Within ML-r2SCAN+rVV10, a-SiAlBON (21.1 at.% Si, 13.8 at.% Al, 8.2 at.% B, 21.1 at.% O and 35.9 at.% N) (remark: a learned potential made the glass) is found to have a formation energy of -1.74 eV/atom.
Within ML-r2SCAN+rVV10, amorphous Nb61Si27Zn12 oxide (remark: a learned potential made the glass) is found to have a formation energy of -2.78 eV/atom.